compound	space group	functional	estimated band gap [eV]
MnAl7F24	P-1	ML-HSE06	3.59
Hf2ON2	Cc	ML-GW (G₀W₀@r2SCAN)	3.58
orthorhombic Zn₃CoNbO₇ (zinc cobalt niobium oxide)	Fmm2	ML-HSE06	2.56
trigonal Tl₂RhF₆ (thallium rhodium fluoride)	P3̄m1	ML-HSE06	1.86